Approximate values: calculated results with some random noise added.

For Si-site S at the junction of amorphous Ti$_{0.50}$(Si,Ge)0.50 with Si$_{0.5}$Ge$_{0.5}$ (wide sample no. 3, plane 4, site no. 3, local environment: 2 Ge, 2 Si), approximate HSE06+SOC gives the segregation energy E$_{seg}$ from the bulk as about -1.79 eV.
For YOI on MoTeSe (remark: this method failed a lab check: barrier for holes), the E$_v$(MoTeSe) - E$_v$(YOI) expected from approximate r2SCAN+rVV10 with HSE06 band edges is about 1.43 eV.
Approximate HSE06+SOC predicts the E$_c$(GaAs$_{0.1875}$Sb$_{0.8125}$) - E$_c$(Al$_{0.4375}$Ga$_{0.5625}$Sb) for the AlGaSb (Al fraction 0.4375)/GaAsSb (Sb fraction 0.8125) interface, coherently strained to (001)-oriented InAs to be -0.59 eV.
The value we adopt for the approximate DFT-r2SCAN diffusional activation energy of the Ta–vacancy pair moving on the Au sublattice in gold is about 2.29 eV.
For B on Mg's site in MgO (Fm-3m) (remark: some electrons of B_Mg(-2) may be the host's own), the (-2/-1) thermodynamic transition level above the valence band edge at the approximate DFT-r2SCAN level of theory is 5.88 eV.
For Mg on Hf's site next to S on O's site in monoclinic HfO2 (P21/c), the approximate DFT-HSE06 E$_b$ (neutral pair from neutral constituents, positive means attraction) is about 3.1 eV.
